Task: estimate the ML-r2SCAN result for Ir2Sb (space group Pnma).
Answer: mean linear thermal expansion at 300 K 9.3 ppm/K

Q: What does ML-r²SCAN, quasi-harmonic to first order give for orthorhombic Mo4SiC2 (space group Cmcm, no. 63)?
A: The mean linear thermal expansion at 300 K by r2SCAN is 6.6 10⁻⁶/K.

Task: estimate the ML-r²SCAN+rVV10 result for orthorhombic ScGaSb2 (space group Cmcm, no. 63).
Answer: mean linear thermal expansion at 300 K 13.9 ppm/K

Task: estimate the ML-r²SCAN, quasi-harmonic to first order result for Lu9Zr2ScSn3C5 (space group Pmm2).
Answer: mean linear thermal expansion at 300 K by r2SCAN 8.0 10⁻⁶/K

Task: estimate the ML-r2SCAN result for cubic Fe13Si3 (space group Pm-3m, no. 221).
Answer: mean linear thermal expansion at 300 K 12.7 ppm/K

Q: What does ML-r²SCAN, quasi-harmonic to first order give for trigonal Sr2Y2O5 (space group P-3m1, no. 164)?
A: The mean linear thermal expansion at 300 K by r2SCAN is 10.5 10⁻⁶/K.

Q: What does ML-r²SCAN+rVV10, quasi-harmonic to first order give for tetragonal Cu2MnSiTe4 (space group I-42m, no. 121)?
A: The mean linear thermal expansion at 300 K by r2SCAN is 8.1 10⁻⁶/K.

Task: estimate the ML-r²SCAN, quasi-harmonic to first order result for monoclinic Gd6C3Mg5 (space group C2/m, no. 12).
Answer: mean linear thermal expansion at 300 K by r2SCAN 12.3 10⁻⁶/K

Q: What does ML-r2SCAN give for monoclinic BaHf(PO4)2 (space group C2/m, no. 12)?
A: The mean linear thermal expansion at 300 K is 9.3 ppm/K.

Task: estimate the ML-r²SCAN, quasi-harmonic to first order result for orthorhombic BaAu2Ga (space group Pnma, no. 62).
Answer: mean linear thermal expansion at 300 K by r2SCAN 18.2 10⁻⁶/K

Task: estimate the ML-r2SCAN result for orthorhombic NbV3 (space group Immm, no. 71).
Answer: mean linear thermal expansion at 300 K 8.0 ppm/K

Q: What does ML-r2SCAN give for wadeite-type K2TiSi3O9?
A: The mean linear thermal expansion at 300 K is 7.7 ppm/K.